ML-DFT-r2SCAN gives CoRhPt [C2/m] an energy of the lowest non-ferromagnetic order relative to the ferromagnetic state of 31 meV per magnetic atom.